Machine-learning estimates, not calculations

ML-estimated r²SCAN+rVV10 run on CuZn(110) coating on LaScO3(010) (remark: this method failed a lab check: a work of adhesion's change between two substrates) finished: ideal work of separation (W_sep) = 1.37 J/m2
ML-estimated r²SCAN+rVV10 run on P4/mmm FePt(001) on I4/mmm Ca4P2O(001) (remark: this method failed a lab check: work of separation) finished: separation work = 1.75 J/m2